Within ML-r2SCAN+rVV10 with HSE06 band edges, P63/mmc Ti2AlC(0001) on Fm-3m Li3Sb(111) (remark: this method failed a lab check) is found to have an n-SBH of -0.04 eV.
a-Al–B–Si–O (25.4 at.% Al, 9.4 at.% B, 4.3 at.% Si and 60.9 at.% O) was studied in ML-r2SCAN with HSE06's shift (remark: a learned potential made the glass; this method failed a lab check), where its estimated band gap energy by the Tauc method equals 6.23 eV.
Within ML-r2SCAN with hybrid band edges, the interface between NbO1.52N0.65 and Si (remark: a learned potential made the glass; this method failed a lab check) is found to have a conduction band offset (Nb1O1.52N0.65 relative to Si) of -0.16 eV.
Pnnm Bi2O2S(110) deposited on Fm-3m SrO(100), coincidence cell 2 was studied in ML-r2SCAN+rVV10 with HSE06 band edges, where its valence band lineup (Bi2O2S measured from SrO) equals 0.78 eV.
Within ML-r2SCAN with HSE06 band edges, the H_i defect in BaLa2S5Zn (I4/mcm) (in the growth that favours it most) (remark: further charges may be stable) is found to have a ΔH_f (E_F = E_VBM + E_g/2) of 1.12 eV.
the interface of Si0.0625Ge0.84375Sn0.09375 with In0.5Al0.125Ga0.375As0.625P0.375 on a (110) Si0.75Ge0.25 substrate was studied in ML-HSE06+SOC (remark: this method failed a lab check), where its valence band lineup (Si0.0625Ge0.84375Sn0.09375 measured from In0.5Al0.125Ga0.375As0.625P0.375) equals 0.81 eV.
a-La–Zr–Si–O (25.1 at.% La, 9 at.% Zr, 3.4 at.% Si and 62.5 at.% O) was studied in ML-r2SCAN+rVV10 (remark: a learned potential made the glass), where its elastic modulus (E) equals 89 GPa.
Br16Cs2Ge3K2Mn3 (P3) was studied in ML-r2SCAN+U+rVV10, where its conduction-band effective mass equals 0.89 m_e.
the interface of Al0.125Ga0.875As0.1875Sb0.8125 with InxGa1−xAs (x = 0.4375) on a (001) AlP substrate was studied in ML-HSE06+SOC (remark: this method failed a lab check), where its valence band lineup (Al0.125Ga0.875As0.1875Sb0.8125 measured from In0.4375Ga0.5625As) equals 0.81 eV.
Sc2Ti3O9 (C2/m) was studied in ML-r2SCAN+rVV10, where its hole eff. mass equals 2.37 m_e.
YSn3/Cd2SeTe(001) was studied in ML-r2SCAN, where its interfacial energy per unit area (γ_int) equals -0.46 J/m^2.
F18Fr2In3Ni3Rb (Imma) was studied in ML-r2SCAN+U, where its estimated bandgap energy equals 4.01 eV.
Co2LaP (R-3m) was studied in ML-r2SCAN, where its ħω_p equals 3.33 eV.
In3Mo on amorphous SiO2 was studied in ML-r2SCAN (remark: a learned potential made the glass; this method failed a lab check), where its effective work function equals 4.10 eV.
As2Cs2KLu (P21/c) was studied in ML-HSE06, where its estimated bandgap energy equals 1.77 eV.
a (010)-oriented Au4Fe2HgS7 surface (Cc) was studied in ML-r2SCAN, where its surface energy σ equals 0.28 J/m^2.
BiLaO2Sc (Cmcm) was studied in ML-r2SCAN, where its formation energy per atom equals -2.89 eV/atom.
Br solute in Ni at 850 K was studied in ML-r2SCAN, where its intergranular segregation free energy equals -1.23 eV.
a (100)-oriented Cl2O5Sb4 surface (P21/c) was studied in ML-r2SCAN+rVV10, where its surface energy σ equals 0.26 J/m^2.
In0.125Al0.75Ga0.125N/Al0.4375Ga0.5625N on Al0.125Ga0.875N(0001) was studied in ML-HSE06+SOC (remark: this method failed a lab check), where its conduction band lineup (Al0.4375Ga0.5625N measured from In0.125Al0.75Ga0.125N) equals 0.04 eV.
a (10-11)-oriented AlFeLa2Te6 surface (R-3) (from the bulk band edges) was studied in ML-HSE06, where its ionization potential equals 5.39 eV.
Within ML-r2SCAN+rVV10, C23H14O3 (P-1) is found to have a formation energy per atom of -0.07 eV/atom.
Within an ML model of a dielectric-dependent hybrid+SOC, the interface of SrxCa1−xTiO3 (x = 0.5) with YLuO3 on a (001) PrScO3 substrate (remark: this method failed a lab check) is found to have a valence band lineup (Sr0.5Ca0.5TiO3 measured from YLuO3) of -0.13 eV.
Within ML-r2SCAN+rVV10, a (100)-oriented In5KSe10Tl4 surface (I4/mcm) is found to have an ionization potential of 5.86 eV.